Estimates for ideal, clean interfaces

{"formula": "TmMg(110) on a HfSi2(001) substrate", "xc": "ML-r²SCAN+rVV10", "work of separation [J/m²]": 2.7}
{"formula": "ScAl3(100) on a PbS(100) substrate", "xc": "ML-r²SCAN+rVV10", "remark": "this method failed a lab check: work of separation", "work of separation [J/m²]": 1.7}
{"formula": "Ag(111) on a NbIr3(111) substrate", "xc": "ML-r²SCAN+rVV10", "work of separation [J/m²]": 3.4}
{"formula": "WSi2(110) on a Ca3Ti2O7(100) substrate", "xc": "ML-r²SCAN+rVV10", "remark": "this method failed a lab check: work of separation", "work of separation [J/m²]": 1.3}
{"formula": "Ni3Se2(01-12) on a Pb(110) substrate", "xc": "ML-r²SCAN+rVV10", "work of separation [J/m²]": 1.2}
{"formula": "Na4OI2(001) on a LiBr(110) substrate", "xc": "ML-r²SCAN+rVV10", "work of separation [J/m²]": 0.2}
{"formula": "P63/mmc Mg(0001) on F-43m SiC(110)", "xc": "ML-r²SCAN+rVV10", "remark": "this method failed a lab check: work of separation", "work of separation [J/m²]": 2.4}
{"formula": "HfTe3(001) on a TiIr3(100) substrate", "xc": "ML-r²SCAN+rVV10", "work of separation [J/m²]": 2.3}
{"formula": "Sm(0001) on a HfTe2(0001) substrate", "xc": "ML-r²SCAN+rVV10", "work of separation [J/m²]": 1.6}
{"formula": "Pt5Se4(001) on a SiGe(110) substrate", "xc": "ML-r²SCAN+rVV10", "remark": "this method failed a lab check: work of separation", "work of separation [J/m²]": 1.6}
{"formula": "Cu6Sn5(100) on an YNi2(110) substrate", "xc": "ML-r²SCAN+rVV10", "work of separation [J/m²]": 3}
{"formula": "WSi2(001) on an YB12(100) substrate", "xc": "ML-r²SCAN+rVV10", "work of separation [J/m²]": 3.2}
{"formula": "Ti6O(0001) on a TaP(101) substrate", "xc": "ML-r²SCAN+rVV10", "work of separation [J/m²]": 4.7}
{"formula": "Pm-3m TbZn(100) on I41md NbP(001)", "xc": "ML-r²SCAN+rVV10", "work of separation [J/m²]": 3.5}
{"formula": "Al(001) on V2C(110) (ζ-Fe2N structure)", "xc": "ML-r²SCAN+rVV10", "remark": "this method has passed no lab check, and failed one on pairs that react", "work of separation [J/m²]": 3.8}
{"formula": "Ir(110) on a Bi4Se3(0001) substrate", "xc": "ML-r²SCAN+rVV10", "work of separation [J/m²]": 2.3}
{"formula": "AgCl(100) on a LaInO3(100) substrate", "xc": "ML-r²SCAN+rVV10", "work of separation [J/m²]": 0.8}
{"formula": "In(101) on TaN-ended TaN(11−21) (ε-TaN structure)", "xc": "ML-r²SCAN+rVV10", "remark": "this method has passed no lab check, and failed one on pairs that react", "work of separation [J/m²]": 1.8}
{"formula": "ZrSi2(021) on a TiO(20-1) substrate", "xc": "ML-r²SCAN+rVV10", "work of separation [J/m²]": 2.1}
{"formula": "I4/mmm K2HgO2(001) on Fm-3m CaO(100)", "xc": "ML-r²SCAN+rVV10", "work of separation [J/m²]": 0.3}
{"formula": "K3P(10-10) on an InGaO3(0001) substrate", "xc": "ML-r²SCAN+rVV10", "work of separation [J/m²]": 1.5}
{"formula": "Co2Si(101) on a ZrSi2(021) substrate", "xc": "ML-r²SCAN+rVV10", "work of separation [J/m²]": 4.2}
{"formula": "Im-3m Na(111) on Fd-3m MgAl2O4(111)", "xc": "ML-r²SCAN+rVV10", "remark": "this method failed a lab check: work of separation", "work of separation [J/m²]": 2.1}
{"formula": "I-42m Ag2BaGeS4(110) on P21/c TaON(100)", "xc": "ML-r²SCAN+rVV10", "work of separation [J/m²]": 0.7}
{"formula": "Zr(10-11) on a V2AlC(10-10) substrate", "xc": "ML-r²SCAN+rVV10", "work of separation [J/m²]": 3}
{"formula": "Cr3C(010) on a NiGe(001) substrate", "xc": "ML-r²SCAN+rVV10", "work of separation [J/m²]": 4.2}
{"formula": "RuB2(110) on a ZnSiAs2(110) substrate", "xc": "ML-r²SCAN+rVV10", "remark": "this method failed a lab check: work of separation", "work of separation [J/m²]": 2.1}
{"formula": "Fd-3m LaMg2(111) on R-3c PrAlO3(0001)", "xc": "ML-r²SCAN+rVV10", "remark": "this method failed a lab check: work of separation", "work of separation [J/m²]": 1.4}
{"formula": "AuSn(0001) on a Cu2SnTe3(101) substrate", "xc": "ML-r²SCAN+rVV10", "work of separation [J/m²]": 1.2}
{"formula": "Ni(111)/rutile-type SiO2(110) interface", "xc": "ML-r²SCAN+rVV10", "remark": "this method failed a lab check: a work of adhesion's change between two substrates", "work of separation [J/m²]": 1.2}
{"formula": "CdGeAs2(110) on a TlInTe2(110) substrate", "xc": "ML-r²SCAN+rVV10", "work of separation [J/m²]": 0.9}
{"formula": "Ta(110)/MoSi2(110) interface", "xc": "ML-r²SCAN+rVV10", "remark": "this method has passed no lab check, and failed one on pairs that react", "work of separation [J/m²]": 4.7}